{"formula": "hexagonal Li6MnAlSe5", "sg": "P6_3mc", "xc": "ML-r2SCAN+rVV10 and HSE06", "ε_∞": 4.60}
{"formula": "hexagonal Mg3Rh2Ag3", "sg": "P-62m", "xc": "ML-r²SCAN", "estimated E_gap [eV]": 0.00}
{"formula": "cubic PtAl(110) on cubic NaBr(100)", "xc": "ML-r2SCAN+rVV10 with HSE06 band edges", "remark": "this method failed a lab check", "electron injection barrier [eV]": 2.17}
{"formula": "rhombohedral SrCa2Au2Pt7", "sg": "R-3m", "case": "Au–Pt exchange defect, charge: 0", "xc": "ML-r²SCAN", "E_f (close antisite pair) [eV]": 0.36}